# Values estimated by a neural network for known or invented materials

| Crystal | Space group | Functional | net magnetic moment μ [Bohr magnetons per atom] |
|---|---|---|---|
| PaCr₄C₄ | I4/m | ML-r2SCAN meta-GGA | 0.000 |
| Y₄VN | Cmc2₁ | ML-r2SCAN meta-GGA | 0.001 |
| AgSbMnO4 | P21 | ML-HSEsol | 0.000 |
| Cs₄MgCl₆ | R3̄c | ML-r2SCAN meta-GGA | 0.000 |
| Ti₃Zn₆Co₉Sb₆Au₁₀ | P6/mmm | ML-r2SCAN meta-GGA | 0.001 |
| ThYPaO₆ | P3m1 | ML-r2SCAN meta-GGA | 0.000 |
| VAlSnTe₄ | C2 | ML-HSE06+D3 | 0.135 |
| Y16Zr15SbO48 | P-1 | ML-r2SCAN+U | 0.002 |